According to ML-HSE06, the (01-18) surface of As2S2Se (R-3m) (from the bulk band edges) has an ionization potential (IP) of 5.50 eV.